Machine-learning estimates, not calculations

Within ML-predicted r2SCAN+rVV10, a film of Fe (110) on olivine-structured BeAl2O4 (101) (remark: this method failed a lab check: a work of adhesion's change between two substrates) is found to have a work of separation of 1.5 J/m².

Within ML-predicted r2SCAN+rVV10, a film of Pt (001) on rock salt-structured TaC (110) (remark: this method has passed no lab check, and failed one on pairs that react) is found to have a work of separation of 4.96 J/m².

Within ML-predicted r2SCAN+rVV10, A15 Cr3Si (110) on an orthorhombic Rb2S5 (001) substrate (remark: this method failed a lab check: work of separation) is found to have a work of separation of 3.58 J/m².

hexagonal WSe2 (0001) on a trigonal BaMg2P2 (0001) substrate was studied in ML-predicted r2SCAN+rVV10, where its work of separation equals 0.44 J/m².

Within ML-predicted r2SCAN+rVV10, tetragonal CdGeAs2 (110) on a cubic TiNiSn (110) substrate is found to have a work of separation of 2.5 J/m².

Within ML-predicted r2SCAN+rVV10, a film of Hf (0001) on N-terminated ε-Fe2N-structured Ta2N (11−21) (remark: this method has passed no lab check, and failed one on pairs that react) is found to have a work of separation of 4.47 J/m².

Im-3m K(111) on Pm-3m AuZn(100) was studied in ML-predicted r2SCAN+rVV10, where its work of separation equals 1.29 J/m².

Within ML-predicted r2SCAN+rVV10, hexagonal Ru (10-11) on a hexagonal BN (0001) substrate (remark: this method failed a lab check: work of separation) is found to have a work of separation of 0.55 J/m².